# Properties predicted by machine learning (not calculations)

crystal, space group, system, theory, remark, result
rhombohedral La2CoMnO6 (11-20), -, from the bulk band edges, ML-r2SCAN+U, -, ionization potential 5.65 eV
GaIn3As4, P-43m, "In vacancy, in the growth that favours it most", ML-r2SCAN with HSE06 band edges, further charges may be stable, formation energy ΔE_f with the Fermi level at the center of the bandgap 2.39 eV
amorphous Hf37Al29Ta26Zn8 oxide, -, -, ML-r2SCAN+rVV10, a learned potential made the glass, volumetric mass density 7.37 g cm⁻³
tetragonal Sr3Al2As4 (strontium aluminum arsenide), "I-4m2, #119", -, ML-r²SCAN, without LO-TO splitting, highest Γ-point phonon frequency 354 1/cm